Machine-learning estimates, not calculations

| Compound | Symmetry | Case | Theory | Result |
|---|---|---|---|---|
| monoclinic HfO2 | - | W_Hf-W_Hf pair | ML-HSE06 | binding energy at E_F = the conduction band's bottom -0.29 eV |
| germanium | - | S on the Ge site next to Te in place of one Ge atom | surrogate HSE06 | equilibrium binding energy at the valence band's top 0.72 eV |
| wurtzite AlN | - | O_N substitutional defect and a single Zr atom replacing Al side by side | ML-predicted HSE06 | binding energy (positive if they attract) (O_N(-1) + Zr_Al(0) → O_N–Zr_Al(-1)) 1.57 eV |
| wurtzite GaN | P63mc | oxygen at a nitrogen site paired with interstitial gallium | ML-HSE06 | binding energy (positive if they attract) (O_N(+1) + Ga_i(+3) → O_N–Ga_i(+4)) -1.9 eV |
| HfZrO4 | Pc | Na substituting for Hf next to a single S atom replacing O, an ordered alloy | ML-HSE06 | binding energy associated with Na_Hf(-3) + S_O(+4) → Na_Hf–S_O(+1) 3.61 eV |
| silicon | - | Ag on Si's site next to Ge on Si's site | ML-predicted HSE06 | complex binding energy, Ag_Si(0) + Ge_Si(0) → Ag_Si–Ge_Si(0) 0.11 eV |
| bulk hexagonal BN | - | nearest-neighbour configuration of a single Cu atom replacing B and Cd occupying one B site | estimated HSE06 | binding energy of the -3 complex -1.32 eV |
| 4H-SiC | - | nearest-neighbor pair of a K_i interstitial and a Cl_C substitution | surrogate HSE06 | binding energy (positive if they attract) (between neutral defects) 1.46 eV |
| θ-Al2O3 | - | Hf_Al-Sn_Al complex | estimated HSE06 | binding energy (positive if they attract) (Fermi level at the valence band's top) -0.51 eV |
| wurtzite ZnO | P63mc | P_O-P_Zn pair | surrogate HSE06 | binding energy with pair and constituents neutral 2.74 eV |